# Output of a DFT surrogate for materials that may not exist

[ML-r²SCAN+rVV10 with HSE06 band edges] film of AuBr(001) [P42/ncm] on AlP(100) [F-43m]: valence-band edge of AuBr above that of AlP = -0.27 eV